# Learned estimates of DFT results for real and hypothetical materials (not first-principles results)

| crystal | space group | case | theory | result |
|---|---|---|---|---|
| film of SrO (100) (Fm-3m) on ZnAs2 (100) (P21/c) | - | - | ML-r2SCAN+rVV10 with HSE06 band edges | ΔEc (SrO relative to ZnAs2) 1.57 eV |
| Bi2CoSnO6 | R-3m | - | ML-r2SCAN+U shifted to the HSE06 gap | refractive index n in the crystallographic c direction at λ = 589 nm 2.44 |
| NbNiSi2 | P21 | - | ML-r2SCAN+rVV10 | magnitude of the spin polarisation of the Fermi-level density of states 4.5 % |
| ordered Si0.6Ge0.4S2 | I-42d | 300 K | ML-r2SCAN+rVV10 | thermal-conductivity-weighted median phonon lifetime 18.6 ps |